Bi12WMo3Te2O36 (P1), (001) surface, from the bulk band edges by ML-r²SCAN -> valence band maximum below the vacuum level 6.90 eV
In0.25Al0.6875Ga0.0625As0.4375P0.5625/In0.125Al0.3125Ga0.5625As0.5625Sb0.4375 heterostructure, coherently strained to (001)-oriented GaAs by ML-HSE06 + spin-orbit coupling (remark: this method failed a lab check) -> valence band lineup (first layer measured from the second layer) -1.13 eV